Machine-learning estimates, not calculations

HfO2 in Pca21, Al on Hf's site next to Be on Hf's site / estimated HSE06 / complex binding energy for Al_Hf (q = 0) + Be_Hf (q = 0) ⇌ (Al_Hf–Be_Hf) (q = 0) (isolated defects minus complex): 1.45 eV
corundum (Al2O3), iodine substituting for oxygen neighboring interstitial oxygen / ML-estimated HSE06 / complex binding energy for Fermi energy at the valence band edge (isolated defects minus complex): 0.12 eV
diamond cubic Si, interstitial fluorine neighboring interstitial manganese / ML-estimated HSE06 / complex binding energy for F_i (q = +1) + Mn_i (q = 0) ⇌ (F_i–Mn_i) (q = +1) (isolated defects minus complex): 1.26 eV
α-quartz SiO2 in P3_221, carbon substituting for oxygen neighboring a silicon vacancy / ML-estimated HSE06 / complex binding energy for C_O (q = 0) + V_Si (q = -2) ⇌ (C_O–V_Si) (q = -2) (isolated defects minus complex): 5.29 eV
4H-SiC, boron substituting for silicon neighboring nickel substituting for silicon / ML-predicted HSE06 / complex binding energy for Fermi energy at the conduction band edge (isolated defects minus complex): -0.79 eV
alpha-GaN, interstitial gallium neighboring interstitial nitrogen / ML-estimated HSE06 / complex binding energy for Fermi energy at the valence band edge (isolated defects minus complex): -1.3 eV
monoclinic ZrO2 in P2_1/c, calcium substituting for zirconium neighboring phosphorus substituting for zirconium / ML-estimated HSE06 / complex binding energy for Fermi level at the host's own trapped hole's level (isolated defects minus complex): 0.83 eV
beta-Ga2O3, sodium substituting for gallium neighboring an oxygen vacancy / ML-estimated HSE06 / complex binding energy for Fermi energy at mid-gap (isolated defects minus complex): 2.47 eV